Machine-learning estimates, not calculations

Within ML-DFT-HSE06, manganese interstitial migration in scandium sesquioxide (Sc2O3) (space group Ia-3, #206) (bixbyite, q = +3) is found to have a migration barrier of 1.29 eV.
The copper-hydrogen pair (Cu_i–H_i) in diamond cubic elemental silicon was studied in ML-predicted DFT-HSE06 (remark: shallow levels aren't counted), where its transition level below conduction band (+2/0) equals 1.1 eV.
Nickel interstitial migration in carbon (C) (space group Fd-3m, #227) (diamond-cubic, q = +2) was studied in ML-DFT-HSE06, where its migration barrier equals 1.18 eV.
The cobalt-oxygen pair (Co_i–O_i) in alpha-gallium mononitride was studied in surrogate DFT-HSE06 (remark: shallow levels aren't counted), where its transition level above valence band (+3/+2) equals 0.1 eV.
Within surrogate DFT-HSE06, the silicon-copper pair (Si_In–Cu_i) in CuAu-type As2GaIn (ordered alloy) is found to have a binding energy (positive if they attract) (between neutral defects) of -0.26 eV.
The phosphorus-lithium pair (P_Hf–Li_i) in monoclinic hafnium(IV) oxide (space group P2_1/c, #14) was studied in surrogate DFT-HSE06, where its binding energy (positive if they attract) (P_Hf(-3) + Li_i(+1) → P_Hf–Li_i(-2)) equals 1.93 eV.
The chlorine-tellurium pair (Cl_S–Te_S) in tungstenite (tungsten(IV) sulfide) (space group P6_3/mmc, #194) was studied in estimated DFT-HSE06, where its binding energy (positive if they attract) (Fermi level at the conduction band's bottom) equals -0.01 eV.
The boron-hafnium pair (B_Ge–Hf_Si) in zinc blende GeSi (ordered alloy) was studied in surrogate DFT-HSE06, where its binding energy (positive if they attract) (between neutral defects) equals 0.32 eV.
Ga on Si's site next to interstitial Cr in alpha-quartz SiO2 (space group P3221) was studied in surrogate DFT-HSE06 (remark: shallow levels aren't counted), where its transition level above valence band (+1/0) equals 3.9 eV.
Within ML-DFT-HSE06, the sulfur-tellurium pair (S_C–Te_Si) in 4H-carborundum (remark: shallow levels aren't counted) is found to have a transition level below conduction band (+2/+1) of 0.89 eV.
Within estimated DFT-r2SCAN, gallium interstitial migration in aluminium arsenide (AlAs) (space group F-43m, #216) (zinc-blende, q = +3) is found to have a migration barrier of 1.16 eV.
The indium-sulfur pair (In_Sn–S_O) in rutile tin(IV) oxide (space group P4_2/mnm, #136) was studied in ML-estimated DFT-HSE06 (remark: shallow levels aren't counted), where its transition level above valence band (+5/+3) equals 0.98 eV.